| Compound | Space group | Functional | Remark | Result |
|---|---|---|---|---|
| SrRhAl3 | P4/nmm | ML-r2SCAN | - | unscreened plasma frequency 3.75 eV |
| KTa0.5Nb0.5O3–LaLuO3 heterointerface, coherently strained to (001)-oriented LaScO3 | - | an ML model of a dielectric-dependent hybrid + SOC | this method failed a lab check | ΔEv (KTa0.5Nb0.5O3 relative to LaLuO3) -0.22 eV |